These calculated values have been blurred a little, so none is exact

At the approximate r2SCAN level, Ar_i diffusion in 4H-SiC [P6_3mc] (q = 0) (remark: At the highest saddle the closed shell isn't the lowest electronic state) shows a migration barrier (within the (0 0 1) plane) of 2.09 eV.

At the approximate HSE06 level, a pair made of In at the Sn position and F at the O position in tetragonal SnO shows a binding energy (positive if they attract) (between neutral defects) of 0.98 eV.

According to approximate HSE06, a zinc–selenium divacancy in cubic ZnSe has a binding energy (positive if they attract) (v_Se(+2) + v_Zn(-2) → v_Se–v_Zn(0)) of 1.85 eV.

According to approximate HSE06, a pair made of the H interstitial and N at the O position in cubic Y2O3 has a transition level above valence band (0/-2) of 4.81 eV.

At the approximate HSE06 level, an oxygen divacancy in m-HfO2 shows a binding energy (positive if they attract) (v_O(-1) + v_O(-1) → v_O–v_O(-2)) of 0.65 eV.

According to approximate HSE06, a pair made of N at the O position and La at the Zr position in HfZrO4 [Pc] (modeled as an ordered alloy) has a binding energy (positive if they attract) (La_Zr(-1) + N_O(+1) → La_Zr–N_O(0)) of 0.09 eV.

According to approximate r2SCAN, Ta_i diffusion in garnet Y3Al5O12 [Ia-3d] (q = +2, unpaired electrons: 1) (remark: By the program's test, r2SCAN's top is a crossing of two electronic states, and not a smooth saddle) has a migration barrier (in all three dimensions) of 1.59 eV.

According to approximate r2SCAN, diffusion of Zr-site Y via Zr vacancies in tetragonal ZrO2 [P4_2/nmc] (q = -5) (remark: r2SCAN's barrier changed by -0.88 eV from the smaller supercell to the larger, so it may not be converged in the cell's size; The guest and the vacancy have formal charges of one sign, so they may repel, and be kept together only by the definition; With this defect the whole of the smaller supercell can distort from the tetragonal structure, and fall in r2SCAN by 0.9 eV; The lowest form's or the saddle's largest moves, in the smaller cell and then in HSE06, add up to over 0.8 Å, so HSE06's value is less sure) has a migration barrier (within the (0 0 1) plane) of 3.37 eV.

According to approximate HSE06, diffusion of B-site In via B vacancies in zinc blende BAs [F-43m] (q = -3) (remark: The r2SCAN search in 216 sites also met a path whose top is at only about 3.4 eV) has a migration barrier (in all three dimensions) of 4.3 eV.

According to approximate r2SCAN, K_i diffusion in zinc blende GaAs [F-43m] (q = +1) has a migration barrier (in all three dimensions) of 1.64 eV.

According to approximate HSE06, a pair made of a vacancy on the Ga sublattice and Mn at the Ga position in wurtzite GaN [P6_3mc] has a binding energy (positive if they attract) (between neutral defects) of 1.06 eV.

According to approximate HSE06, a pair made of Na at the Ca position and Na at the Ca position in CaF2 [Fm-3m] has a transition level above valence band (0/-1) of 0.34 eV.